Learned estimates of DFT results for materials that may not exist.

ML-r2SCAN with HSE06 band edges run on Zr2Cu on β-Ga2O3(100) (remark: this method failed a lab check) finished: electron injection barrier = 0.09 eV
ML-r2SCAN+rVV10 run on Li₃GaO₃ in No. 148 finished: modulus of rigidity (G) = 73 GPa
ML-r2SCAN run on CeNb in Cmcm, (010) surface finished: vacuum work function = 2.81 eV
ML-r2SCAN+rVV10 run on amorphous P54Cu46 oxide (remark: a learned potential made the glass) finished: dens. = 3.49 g/cm³
ML-HSE06 + spin-orbit coupling run on InₓGa₁₋ₓAs (x = 0.625)/InₓGa₁₋ₓAs (x = 0.25) heterostructure on Ge(110) (remark: this method failed a lab check) finished: CBO (In₀.₂₅Ga₀.₇₅As − In₀.₆₂₅Ga₀.₃₇₅As) = 0.19 eV
ML-r2SCAN+rVV10 run on Si₁₁H₂₀Cl₃GaN₂ in No. 2 finished: m_e* = 2.38 m_e
ML-r2SCAN with hybrid band edges run on Tb₀.₈Tm₀.₂O₁.₂–GaN interface (remark: a learned potential made the glass; this method failed a lab check; 4f levels left out) finished: CBO (Tb₀.₈Tm₀.₂O₁.₂ − GaN) = 1.08 eV
ML-r2SCAN+rVV10 run on Pnma PbCl₂ (001) covered by Im3̄m Ta (110) (remark: this method failed a lab check) finished: work of separation W_sep = 1.37 J m-2